Estimates for ideal, clean interfaces

crystal; theory; remark; work of separation [J m⁻²]
Li(110) deposited on wurtzite-type BeO(11−20); ML-estimated r²SCAN+rVV10; this method failed a lab check: a work of adhesion's change between two substrates; 0.76
NiAl(110) on LaGaO3(100) (orthorhombic perovskite structure); ML-estimated r²SCAN+rVV10; this method failed a lab check: a work of adhesion's change between two substrates; 1.54
Au(100) [Fm-3m] on a TiO2(100) [P42/mnm] substrate; ML-estimated r²SCAN+rVV10; this method failed a lab check: work of separation; 0.53
TiGe2(001) [Fddd] on a GaSe(0001) [P-6m2] substrate; ML-estimated r²SCAN+rVV10; this method failed a lab check: work of separation; 0.42
Cmcm CaTi2O4(001) on Im-3m Fe(100); ML-estimated r²SCAN+rVV10; -; 2.51
TiIr3(100) [Pm-3m] on an Y2BiO2(001) [I4/mmm] substrate; ML-estimated r²SCAN+rVV10; -; 3.82
NiAl(110) [Pm-3m] on a ZnAl2O4(110) [Fd-3m] substrate; ML-estimated r²SCAN+rVV10; this method failed a lab check: work of separation; 1.5
LaS(100) [Fm-3m] on a ZrS(001) [P4/nmm] substrate; ML-estimated r²SCAN+rVV10; -; 0.94
TaAs2(10-1) [C2/m] on a Rb2O(100) [Fm-3m] substrate; ML-estimated r²SCAN+rVV10; this method failed a lab check: work of separation; 0.59
Pt(100) [Fm-3m] on a Co2MnSi(111) [Fm-3m] substrate; ML-estimated r²SCAN+rVV10; -; 5.04
TaON(111) [P21/c] on an YCuS2(100) [Pnma] substrate; ML-estimated r²SCAN+rVV10; -; 1.29
Mg(0001) on Y2SiO5(001) (X2 oxyorthosilicate structure); ML-estimated r²SCAN+rVV10; this method failed a lab check: a work of adhesion's change between two substrates; 0.8
KI(110) [Fm-3m] on a CdS(110) [F-43m] substrate; ML-estimated r²SCAN+rVV10; -; 0.35
Pnma IrSi(101) on P63/mmc Hf(0001); ML-estimated r²SCAN+rVV10; -; 4.59
Na2PtO2(011) [Immm] on a BAsO4(100) [I-4] substrate; ML-estimated r²SCAN+rVV10; -; 0.72
Pt(100) [Fm-3m] on a BaSb2O6(10-12) [P-31m] substrate; ML-estimated r²SCAN+rVV10; this method failed a lab check: work of separation; 1.55
Bi2Te3(0001) [R-3m] on a GdTaO4(001) [P2/c] substrate; ML-estimated r²SCAN+rVV10; -; 0.3
Pm-3m LaPd3(100) on Cmme Pb2OClF(010); ML-estimated r²SCAN+rVV10; this method failed a lab check: work of separation; 0.75
Sb(0001) deposited on cubic perovskite-type SrVO3(110); ML-estimated r²SCAN+rVV10; this method has passed no lab check, and failed one on pairs that react; 0.37
Ir(100) [Fm-3m] on a ScSe(100) [Fm-3m] substrate; ML-estimated r²SCAN+rVV10; -; 3.44
V3B2(100) [P4/mbm] on a Pd4S(100) [P-421c] substrate; ML-estimated r²SCAN+rVV10; -; 4.67
WN(10-10) [P-6m2] on a TaSi2(0001) [P6422] substrate; ML-estimated r²SCAN+rVV10; -; 2.41
CrO2(100) [P42/mnm] on a NbAs2(001) [C2/m] substrate; ML-estimated r²SCAN+rVV10; -; 2.65
Pnma Ru2Si(001) on Fm-3m VH2(111); ML-estimated r²SCAN+rVV10; -; 2.9